ML-PBEsol+U gives SrMn₂P₂ in I4/mmm an electronic permittivity of 12.4. ML-DFT-r2SCAN predicts that melt-quenched amorphous W₄₇B₃₇Ir₁₂Zr₄ (remark: a learned potential made the glass; the modulus is about 15% above a fully relaxed glass's) has a Young's modulus of 267 GPa. ML-r²SCAN+rVV10 with HSE06 band edges predicts that P6/mmm ZrB2(0001) on F-43m BAs(111)B, fit 2 (remark: this method failed a lab check) has an electron barrier of 1.11 eV. ML-HSE06+SOC gives the InP/In₀.₆₈₇₅Al₀.₃₁₂₅As heterojunction grown on GaAs(110) (remark: this method failed a lab check) an electron barrier from the first layer into the second of -0.03 eV. ML-DFT-r2SCAN predicts that NaBr·H₂O in Cmcm has a static dielectric constant of 6.05. ML-DFT-r2SCAN gives melt-quenched amorphous Co₄₁W₃₆B₂₃ (remark: a learned potential made the glass; the modulus is about 15% above a fully relaxed glass's) a Young's modulus of 231 GPa. ML-DFT-r2SCAN gives glassy Ge₂₆As₆Se₆₈ (remark: a learned potential made the glass) a static dielectric constant of 8.1. ML-DFT-r2SCAN gives the (112̄) AgPt₂O₂ surface in C2/c an ionization energy of 5.47 eV. ML-HSE06+SOC predicts that the In₀.₈₇₅Al₀.₁₂₅P/In₀.₂₅Al₀.₇₅As₀.₇₅Sb₀.₂₅ heterojunction grown on InP(001) (remark: this method failed a lab check) has an electron barrier from the first layer into the second of 0.46 eV. ML-r²SCAN+rVV10 gives glassy 40.8Y₂O₃–46.5GeO₂–12.7MgO (mol%) (remark: a learned potential made the glass) a Young's modulus of 104 GPa. ML-DFT-r2SCAN predicts that neutral V(O) in YZrSbO₆ in P3̄1c (μ_O at the O-rich limit) has a formation energy of 4.13 eV. ML-RPBE gives the (101̄3) FeNi surface in P6̄m2 an adsorption energy of H by RPBE of -0.45 eV.